Values estimated by a neural network (not calculations)

Crystal	Space group	Functional	Valence-band spin-splitting constant [eV Å]
Cs2ZnSe2 (cesium zinc selenide)	Ibam	ML-r2SCAN with spin–orbit coupling	0.000
RbKNaAlP2	C2/m	ML-r2SCAN with spin–orbit coupling	0.000
K3ScOS2	C2/m	ML-r2SCAN with spin–orbit coupling	0.000
LiCu2AsS4	I-42m	ML-r2SCAN with spin–orbit coupling	0.087
KNb4Br11 (potassium niobium bromide)	Pmma	ML-r2SCAN with spin–orbit coupling	0.000
cesium permanganate (CsMnO4)	Pnma	ML-r2SCAN with spin–orbit coupling	0.000
SO3	P21/c	ML-r2SCAN with spin–orbit coupling	0.000
CsKSnSe3 (cesium potassium tin selenide)	C2/m	ML-r2SCAN with spin–orbit coupling	0.000
Ra3Mg2CaTe6 (radium magnesium calcium telluride)	Cm	ML-r2SCAN with spin–orbit coupling	0.144
CaBeAsF	P4/nmm	ML-r2SCAN with spin–orbit coupling	0.000
(NO)(B2F7)	P1	ML-r2SCAN with spin–orbit coupling	0.002
RbCu3Se2 (rubidium copper selenide)	C2/m	ML-r2SCAN with spin–orbit coupling	0.000
Tl3AcAs2Se6	C2/m	ML-r2SCAN with spin–orbit coupling	0.000
C8H16CaO9P2	C2/c	ML-r2SCAN with spin–orbit coupling	0.000
Sc2ZrSnO6 (scandium zirconium tin oxide)	P1	ML-r2SCAN with spin–orbit coupling	0.064
C8H24PtGeSi2	Ccc2	ML-r2SCAN with spin–orbit coupling	0.120